ML-r2SCAN meta-GGA predicts that W4IrTi3 (space group Pm) (remark: probably metallic, and in good metals electrons carry most of the heat) has a minimum lattice thermal conductivity of 0.91 W/(m K).
ML-r2SCAN meta-GGA gives H34C24N8O7 (space group P-1, triclinic) a minimum lattice thermal conductivity of 1.11 W/(m K).